Machine-learning estimates, not calculations

{"compound": "Fm-3m BaS(100) with a Pm-3m TiIr3(110) overlayer", "method": "estimated r2SCAN+rVV10", "remark": "this method failed a lab check: work of separation", "work of interfacial separation [J/m^2]": 1.49}
{"compound": "VSi2(11−21)–TiN(001) interface", "method": "estimated r2SCAN+rVV10", "remark": "this method has passed no lab check, and failed one on pairs that react", "work of separation (WoS) [J/m^2]": 1.95}
{"compound": "P-4m2 AlGaAs2(100) [zincblende (110)] with a Pm-3m ScAl3(111) overlayer", "method": "estimated r2SCAN+rVV10", "remark": "this method failed a lab check: work of separation", "work of interfacial separation [J/m^2]": 1.47}
{"compound": "P42/mnm GeO2(100) with a Fm-3m ErSb(100) overlayer", "method": "estimated r2SCAN+rVV10", "remark": "this method failed a lab check: work of separation", "work of interfacial separation [J/m^2]": 1.07}
{"compound": "I4/m Ti4O5(100) with an I4/mmm MoSi2(001) overlayer", "method": "estimated r2SCAN+rVV10", "work of interfacial separation [J/m^2]": 2.7}
{"compound": "I4/mmm In(001) with a P-3m1 Co2AlSi2(0001) overlayer", "method": "estimated r2SCAN+rVV10", "work of interfacial separation [J/m^2]": 1.7}
{"compound": "I4/mmm Y2BiO2(101) with a Pm-3n Mo3Ga(110) overlayer", "method": "estimated r2SCAN+rVV10", "work of interfacial separation [J/m^2]": 2.43}
{"compound": "Fm-3m LiCl(100) with a P42/mcm AgTaF6(001) overlayer", "method": "estimated r2SCAN+rVV10", "work of interfacial separation [J/m^2]": 0.51}
{"compound": "P-421m BaTe3(001) with an Im-3m Mo(110) overlayer", "method": "estimated r2SCAN+rVV10", "remark": "this method failed a lab check: work of separation", "work of interfacial separation [J/m^2]": 2.38}
{"compound": "Fm-3m SrS(100) with a Pm-3m CoAl(110) overlayer", "method": "estimated r2SCAN+rVV10", "remark": "this method failed a lab check: work of separation", "work of interfacial separation [J/m^2]": 0.79}
{"compound": "P-3m1 BaMg2Sb2(10-11) with an Im-3m Nb(100) overlayer", "method": "estimated r2SCAN+rVV10", "remark": "this method failed a lab check: work of separation", "work of interfacial separation [J/m^2]": 1.51}
{"compound": "Fddd TiGe2(010) with a P63/mmc Pm(0001) overlayer", "method": "estimated r2SCAN+rVV10", "work of interfacial separation [J/m^2]": 2.49}
{"compound": "Pm-3n V3Ge(100) with a Pm-3m PrCd(111) overlayer", "method": "estimated r2SCAN+rVV10", "work of interfacial separation [J/m^2]": 2.72}
{"compound": "I41/a HfGeO4(112) with a P42/mnm IrO2(100) overlayer", "method": "estimated r2SCAN+rVV10", "remark": "this method failed a lab check: work of separation", "work of interfacial separation [J/m^2]": 2.3}
{"compound": "R3m MoS2(0001) with a Fm-3m Co2MnAl(100) overlayer", "method": "estimated r2SCAN+rVV10", "remark": "this method failed a lab check: work of separation", "work of interfacial separation [J/m^2]": 1.54}
{"compound": "R-3m Sr3P2O8(0001) with a P6/mmm SrPd5(0001) overlayer", "method": "estimated r2SCAN+rVV10", "remark": "this method failed a lab check: work of separation", "work of interfacial separation [J/m^2]": 1.16}
{"compound": "V-terminated V3Si(001)–NiAl(110) interface", "method": "estimated r2SCAN+rVV10", "remark": "this method has passed no lab check, and failed one on pairs that react", "work of separation (WoS) [J/m^2]": 3.23}
{"compound": "Fd-3m LaPt2(110) on Cmcm ScSi(010)", "method": "estimated r2SCAN+rVV10", "work of interfacial separation [J/m^2]": 3.05}
{"compound": "Pm-3m CoAl(110) with a P63/mmc Ta2GaC(0001) overlayer", "method": "estimated r2SCAN+rVV10", "work of interfacial separation [J/m^2]": 5}
{"compound": "P63/mmc BN(0001) with a Pnnm CaBr2(110) overlayer", "method": "estimated r2SCAN+rVV10", "work of interfacial separation [J/m^2]": 0.21}
{"compound": "Imm2 SrSi6N8(100) with a Fm-3m LaSb(100) overlayer", "method": "estimated r2SCAN+rVV10", "remark": "this method failed a lab check: work of separation", "work of interfacial separation [J/m^2]": 1.99}
{"compound": "P6/mmm BaAg5(0001) with a R-3m MoB2(10-14) overlayer", "method": "estimated r2SCAN+rVV10", "work of interfacial separation [J/m^2]": 2.2}
{"compound": "Pnma SrHfO3(101) with a Fm-3m TbAs(100) overlayer", "method": "estimated r2SCAN+rVV10", "remark": "this method failed a lab check: work of separation", "work of interfacial separation [J/m^2]": 1.66}
{"compound": "F-43m InAs(100) with a Fm-3m GeTe(110) overlayer", "method": "estimated r2SCAN+rVV10", "work of interfacial separation [J/m^2]": 0.52}
{"compound": "F-43m CdS(100) with a P6/mmm VB2(10-12) overlayer", "method": "estimated r2SCAN+rVV10", "remark": "this method failed a lab check: work of separation", "work of interfacial separation [J/m^2]": 2.61}
{"compound": "R-3 MgPdF6(01-12) on Cmc21 Ge2ON2(010)", "method": "estimated r2SCAN+rVV10", "work of interfacial separation [J/m^2]": 1.06}
{"compound": "P-62m TaN(11-20) with an I41/amd YSi2(103) overlayer", "method": "estimated r2SCAN+rVV10", "work of interfacial separation [J/m^2]": 1.94}
{"compound": "Cmcm BaZnOS(010) with a Pm-3m MgPd(111) overlayer", "method": "estimated r2SCAN+rVV10", "remark": "this method failed a lab check: work of separation", "work of interfacial separation [J/m^2]": 1.02}
{"compound": "Im-3m Mo(110) with a Fd-3m NdPt2(110) overlayer", "method": "estimated r2SCAN+rVV10", "work of interfacial separation [J/m^2]": 3.89}
{"compound": "NbO(110)–Ce(111) interface", "method": "estimated r2SCAN+rVV10", "remark": "this method has passed no lab check, and failed one on pairs that react", "work of separation (WoS) [J/m^2]": 3.15}
{"compound": "F-43m BeS(100) with a P63mc AlN(10-10) overlayer", "method": "estimated r2SCAN+rVV10", "work of interfacial separation [J/m^2]": 1.96}
{"compound": "Pnma Ni2Ge(001) with a P-6m2 NbN(10-12) overlayer", "method": "estimated r2SCAN+rVV10", "work of interfacial separation [J/m^2]": 4.21}